Values estimated by a neural network for materials that may not exist (not first-principles results):

ML-r²SCAN+rVV10 shifted to the HSE06 gap predicts that Ca2TePb8Se9 in P-1 has a predicted optical absorption onset relative to Eg of 0.242 eV.
ML-r²SCAN shifted to the HSE06 gap gives InSbF6 in Fm-3m a predicted optical absorption onset relative to Eg of 0.590 eV.
ML-r²SCAN shifted to the HSE06 gap predicts that La2Hf24O51 in Pmm2 has a predicted optical absorption onset relative to Eg of 0.637 eV.
ML-r²SCAN+rVV10 shifted to the HSE06 gap gives RbLiYCl5 in C2/c a predicted optical absorption onset relative to Eg of 0.144 eV.
ML-r²SCAN+rVV10 shifted to the HSE06 gap gives antimony(III) phosphate in P21/c a predicted optical absorption onset relative to Eg of 0.138 eV.
ML-r²SCAN+U shifted to the HSE06 gap gives Ba6Sr4Cr3Ge2O20 in P21/c a predicted optical absorption onset relative to Eg of 0.102 eV.
ML-r²SCAN+rVV10 shifted to the HSE06 gap predicts that Si6H2BrF3 in Pc has a predicted optical absorption onset relative to Eg of 0.198 eV.
ML-r²SCAN+rVV10 shifted to the HSE06 gap predicts that anticotunnite caesium sulfide has a predicted optical absorption onset relative to Eg of 0.252 eV.
ML-r²SCAN+rVV10 shifted to the HSE06 gap predicts that TlAgPb2F6 in C2 has a predicted optical absorption onset relative to Eg of 0.222 eV.
ML-r²SCAN+rVV10 shifted to the HSE06 gap gives Be11Rb4As4Br16 in C2/m a predicted optical absorption onset relative to Eg of 0.280 eV.
ML-r²SCAN shifted to the HSE06 gap gives Sr4Cu3HfO9 in C2/c a predicted optical absorption onset relative to Eg of 0.227 eV.
ML-r²SCAN+rVV10 shifted to the HSE06 gap gives GaSiAsSe in R3m a predicted optical absorption onset relative to Eg of 0.958 eV.
ML-r²SCAN+rVV10 shifted to the HSE06 gap gives Sn9H14O5 in P21 a predicted optical absorption onset relative to Eg of 0.182 eV.
ML-r²SCAN+rVV10 shifted to the HSE06 gap predicts that Zn7In2Ga14SbTe30 in C2/m has a predicted optical absorption onset relative to Eg of 0.322 eV.
ML-r²SCAN+U shifted to the HSE06 gap predicts that Ca4ScMn5O15 in P-4m2 has a predicted optical absorption onset relative to Eg of 0.392 eV.
ML-r²SCAN shifted to the HSE06 gap gives FrHSbO3F in P-1 a predicted optical absorption onset relative to Eg of 0.385 eV.